Vanadium substituting for aluminum in Ag2Al2TeS3 [C2] was studied in ML-HSE06 (remark: further charges may be stable), where its transition level above valence band (0/-1) equals 2.01 eV. Within ML-r2SCAN+rVV10 with HSE06 band edges, tetragonal BaTe3 (100) with an orthorhombic Ta3S2 (010) overlayer (remark: this method failed a lab check) is found to have an electron barrier of 0.50 eV.